Ba5Ga4Zn4 [I4/m]
functional: ML-DFT-r2SCAN
volume-specific absorption cross-section σ_abs/V of a small sphere in H₂O (700–1350 nm): 6.3 μm²/μm³

tetragonal molybdenum nickel boride
functional: ML-DFT-r2SCAN
volume-specific absorption cross-section σ_abs/V of a small sphere in H₂O (700–1350 nm): 4.1 μm²/μm³

IrGe3N4 [R3]
functional: ML-DFT-r2SCAN
volume-specific absorption cross-section σ_abs/V of a small sphere in H₂O (700–1350 nm): 9 μm²/μm³

LaNi4As2 [R-3m]
functional: ML-DFT-r2SCAN
volume-specific absorption cross-section σ_abs/V of a small sphere in H₂O (700–1350 nm): 6.7 μm²/μm³

Cr2Ni3Pt4 [C2/m]
functional: ML-DFT-r2SCAN
volume-specific absorption cross-section σ_abs/V of a small sphere in H₂O (700–1350 nm): 3.1 μm²/μm³

MgCoNi2P [P4/mmm]
functional: ML-DFT-r2SCAN
volume-specific absorption cross-section σ_abs/V of a small sphere in H₂O (700–1350 nm): 5.7 μm²/μm³

Sr2YPt4Ga3 [P-4m2]
functional: ML-DFT-r2SCAN
volume-specific absorption cross-section σ_abs/V of a small sphere in H₂O (700–1350 nm): 6.5 μm²/μm³

Nb12TaSn3 [Pmmm]
functional: ML-DFT-r2SCAN
volume-specific absorption cross-section σ_abs/V of a small sphere in H₂O (700–1350 nm): 3.6 μm²/μm³

Ga3MgIr [C2/m]
functional: ML-DFT-r2SCAN
volume-specific absorption cross-section σ_abs/V of a small sphere in H₂O (700–1350 nm): 4.3 μm²/μm³

Pd12Ge3As [P4/mmm]
functional: ML-DFT-r2SCAN
volume-specific absorption cross-section σ_abs/V of a small sphere in H₂O (700–1350 nm): 2.3 μm²/μm³

Ti5Co6Cu [R-3m]
functional: ML-DFT-r2SCAN
volume-specific absorption cross-section σ_abs/V of a small sphere in H₂O (700–1350 nm): 4.0 μm²/μm³

Ca2Y2CuAu3Si4 [P-3m1]
functional: ML-DFT-r2SCAN
volume-specific absorption cross-section σ_abs/V of a small sphere in H₂O (700–1350 nm): 5.3 μm²/μm³